Estimates for ideal, clean interfaces

chromium (110) on a bismuth oxychloride (001) (matlockite type) substrate | ML-r2SCAN+rVV10 (remark: this method failed a lab check: a work of adhesion's change between two substrates) | interfacial work of separation: 1.22 J m⁻²
indium fluoride (01-12) on a tantalum(V) nitride (001) substrate | ML-r2SCAN+rVV10 | interfacial work of separation: 1.2 J m⁻²
barium sulfide (100) on a gallium selenide (0001) [P6_3/mmc] substrate | ML-r2SCAN+rVV10 | interfacial work of separation: 0.31 J m⁻²
magnesium (0001) on a Sn-terminated zirconium tin carbide (0001) (211 MAX type) substrate | ML-r2SCAN+rVV10 (remark: this method has passed no lab check, and failed one on pairs that react) | interfacial work of separation: 1.77 J m⁻²
Ga2AsP (100) [zincblende (110)] on a copper niobium sulfide (110) substrate | ML-r2SCAN+rVV10 | interfacial work of separation: 0.97 J m⁻²
P63/mmc NiAs(10-11) on P4/n SrBr2(100) | ML-r2SCAN+rVV10 (remark: this method failed a lab check: work of separation) | interfacial work of separation: 0.77 J m⁻²
P-31m BaSb2O6(10-12) on P-31m SrSb2O6(10-12) | ML-r2SCAN+rVV10 | interfacial work of separation: 2.78 J m⁻²
Fd-3m LiGa(110) on P-3m1 CaO2H2(0001) | ML-r2SCAN+rVV10 (remark: this method failed a lab check: work of separation) | interfacial work of separation: 0.56 J m⁻²
niobium (100) on a hexagonal molybdenum disulfide (0001) substrate | ML-r2SCAN+rVV10 (remark: this method failed a lab check: work of separation) | interfacial work of separation: 2.13 J m⁻²
hafnium disilicide (010) on a titanium monosilicide (110) substrate | ML-r2SCAN+rVV10 | interfacial work of separation: 3.09 J m⁻²
P-62m TaN(11-20) on Pm-3m RuAl(100) | ML-r2SCAN+rVV10 | interfacial work of separation: 4.77 J m⁻²
lead sulfide (100) on a TmNiSb (110) substrate | ML-r2SCAN+rVV10 | interfacial work of separation: 1.4 J m⁻²
Ti2InN (0001) on a zirconium disilicide (010) substrate | ML-r2SCAN+rVV10 | interfacial work of separation: 5.32 J m⁻²
sodium (110) on a niobium carbide (110) (rock salt type) substrate | ML-r2SCAN+rVV10 (remark: this method has passed no lab check, and failed one on pairs that react) | interfacial work of separation: 1.66 J m⁻²
Fd-3m HfMo2(100) on Pm-3m HoHg(110) | ML-r2SCAN+rVV10 | interfacial work of separation: 3.17 J m⁻²
cobalt digermanide (201) on a nickel monoaluminide (110) substrate | ML-r2SCAN+rVV10 | interfacial work of separation: 3.02 J m⁻²
La10Si8O3 (10-10) on a platinum manganese (101) substrate | ML-r2SCAN+rVV10 | interfacial work of separation: 2.49 J m⁻²
SrAg5 (0001) on a GST (0001) substrate | ML-r2SCAN+rVV10 (remark: this method failed a lab check: work of separation) | interfacial work of separation: 0.98 J m⁻²
α-W (111) on a gallium phosphide (111)B substrate | ML-r2SCAN+rVV10 (remark: this method failed a lab check: work of separation) | interfacial work of separation: 3.62 J m⁻²
LaPb3 (100) on a calcium tungstate (101) substrate | ML-r2SCAN+rVV10 (remark: this method failed a lab check: work of separation) | interfacial work of separation: 0.83 J m⁻²
Pt3Ge (101) on a silicon diselenide (100) substrate | ML-r2SCAN+rVV10 (remark: this method failed a lab check: work of separation) | interfacial work of separation: 0.62 J m⁻²
NiMnSb (110) on a TiPtGe (110) substrate | ML-r2SCAN+rVV10 (remark: this method failed a lab check: work of separation) | interfacial work of separation: 3.54 J m⁻²
VRh3 (100) on a cobalt disilicide (111) substrate | ML-r2SCAN+rVV10 | interfacial work of separation: 4.43 J m⁻²
cadmium (0001) on a lanthanum oxyorthosilicate (100) (X1 oxyorthosilicate type) substrate | ML-r2SCAN+rVV10 (remark: this method failed a lab check: a work of adhesion's change between two substrates) | interfacial work of separation: 0.69 J m⁻²
chromium (110) on a magnesium aluminate (001) (spinel type) substrate | ML-r2SCAN+rVV10 (remark: this method failed a lab check: a work of adhesion's change between two substrates) | interfacial work of separation: 1.31 J m⁻²
triiron silicide (110) on an YZn (110) substrate | ML-r2SCAN+rVV10 | interfacial work of separation: 2.91 J m⁻²
zinc (0001) on a carbon (111) (diamond structure) substrate | ML-r2SCAN+rVV10 (remark: this method failed its lab check) | interfacial work of separation: 0.67 J m⁻²
aluminum tantalate (010) on a boron phosphide (100) substrate | ML-r2SCAN+rVV10 | interfacial work of separation: 2.24 J m⁻²
tungsten mononitride (10-12) on a Sr2PdO3 (001) substrate | ML-r2SCAN+rVV10 (remark: this method failed a lab check: work of separation) | interfacial work of separation: 2.18 J m⁻²
TaMoN (001) on a hafnium digermanide (021) substrate | ML-r2SCAN+rVV10 | interfacial work of separation: 1.4 J m⁻²
Ti3B4 (001) on a Ti6O (10-10) substrate | ML-r2SCAN+rVV10 | interfacial work of separation: 3.49 J m⁻²
P63/mmc La(0001) on I-42d CuInS2(101) | ML-r2SCAN+rVV10 (remark: this method failed a lab check: work of separation) | interfacial work of separation: 2.31 J m⁻²